Approximate values from a learned model for materials that may not exist:

[ML-r2SCAN with HSE06 band edges] Ti3Cu4/InAlAs2(110) metal-semiconductor junction (remark: this method failed a lab check): electron barrier = 0.36 eV
[an ML model of a learned potential] glassy Mg-Al-Si-O (cation ratio Mg:Al:Si = 49:30:21): density = 2.78 g/cm³
[ML-r2SCAN+rVV10 with HSE06 band edges] rhombohedral Ti5Al2C3(0001) on top of monoclinic Bi2Se3O10(110) (remark: this method failed a lab check): electron barrier = 1.63 eV
[ML-r²SCAN] Sc2TiN3 (001) surface (space group C2/m, no. 12): work function = 2.92 eV
[ML-r²SCAN] ordered Ge0.5Si0.5S2 (space group P-4m2, no. 115), temperature: 300: mean lattice thermal conductivity with one isotope of each element at 300 K by the Boltzmann equation in r2SCAN = 22.8 W/(m K)
[ML-HSE06+D3] ordered Zr0.5Ti0.5Po3O8 (space group Cm, no. 8): formation energy = -1.57 eV per atom
[ML-r2SCAN+rVV10] glassy Si32Sr4O56.4N7.7 (remark: a learned potential made the glass): density = 2.63 g/cm³
[ML-HSE06, on the structure from r2SCAN] Pr2InSbO7 (space group Imma): electronic permittivity = 3.95
[ML-r²SCAN] glassy Y-Ta-Sc-O (cation ratio Y:Ta:Sc = 40:39:21) (remark: a learned potential made the glass): static dielectric constant = 19.9
[ML-r2SCAN+rVV10] MnHgH2S2Br2 (010) surface (space group Cmc21, no. 36): surface energy = 0.22 J/m²
[ML-HSE] RbK2Br3 (space group P-3m1, no. 164): electronic permittivity = 2.46
[ML-r²SCAN] Hf9Mg3Ge6Pd3Ru (space group Pnma, no. 62): shear modulus = 67 GPa
[ML-r2SCAN, quasi-harmonic to first order] V3Ta3GaGe (space group Ia-3, no. 206): mean linear thermal expansion at 300 K by r2SCAN = 7.7 10⁻⁶/K
[ML-HSE06 with spin–orbit coupling] cadmium telluride/Hg0.1875Cd0.8125Se0.1875Te0.8125 heterojunction, coherently strained to (110)-oriented CdTe (remark: this method failed a lab check): electron barrier from the first layer into the second = -0.48 eV
[ML-r²SCAN] LaPd2Zn9 (space group I41/amd, no. 141): plasma frequency = 3.33 eV
[ML-r²SCAN] OCaAu4 (space group C2/m, no. 12): plasma frequency = 4.36 eV
[ML-r²SCAN] La3Ta2Ga3 (space group P63/mcm, no. 193): shear modulus = 35.0 GPa
[ML-r²SCAN] ordered MgCu2Ag5As1.5P1.5 (space group P-4m2, no. 115): formation energy = -0.05 eV per atom
[ML-r²SCAN] CrTi2V2S6 (space group R-3, no. 148): estimated band gap = 0.00 eV
[ML-r2SCAN+rVV10] silver(111)/palladium silicide (11−21) interface (remark: this method failed a lab check): work of separation = 2.33 J/m²
[ML-r²SCAN] Ca3Mn/a-Al2O3 stack (remark: a learned potential made the glass; this method failed a lab check): effective work function = 3.29 eV
[ML-r²SCAN] Bi2MgSnO6 (space group R3, no. 146): estimated band gap = 3.54 eV
[ML-r2SCAN and r2SCAN+rVV10] ZrGaC4SBr9 (space group C2/c, no. 15): electronic permittivity = 3.67
[ML-r2SCAN+rVV10] bilayer NbIrS4 (remark: this method failed a lab check): work of separation = 0.346 J/m²
[ML-r²SCAN] TaNi3/InAlAs2(110) metal-semiconductor junction: interface energy = 1.05 J/m²
[ML-r2SCAN+rVV10] amorphous In77Zn10Si8Cr5 oxide (remark: a learned potential made the glass): formation energy = -1.93 eV/atom
[ML-r2SCAN+rVV10] glassy Zn-Sn-In-Ga-O (cation ratio Zn:Sn:In:Ga = 63:19:15:3) (remark: a learned potential made the glass): density = 6.11 g/cm³
[ML-r²SCAN] PtCa3Ge6 (space group P-31c, no. 163), single Pt ↔ Ca site swap, charge: 0: energy to exchange two nearby atoms = 2.61 eV
[ML-GGA-PBEsol] NbTe (space group P63/mmc, no. 194): resistivity at 300 K = 41.0 μΩ cm
[ML-HSE06 with spin–orbit coupling] germanium/Si1−xGex (x = 0.125) heterojunction, coherently strained to (110)-oriented Si0.21875Ge0.78125 (remark: this method failed a lab check): hole barrier from the first layer into the second = 0.61 eV
[ML-r2SCAN with HSE06 band edges] ordered CuAlTe0.5Se1.5 (space group C2, no. 5), substitutional N impurity at the Se site (NSe), at the allowed chemical potentials that minimize its formation energy (remark: further charges may be stable): formation energy with Fermi level in mid gap = 1.92 eV
[ML-r2SCAN with hybrid band edges] 1L-MoTe2/a-Mg0.9Sm0.1O1.05 interface (remark: a learned potential made the glass; this method failed a lab check; 4f levels left out): electron barrier = 2.55 eV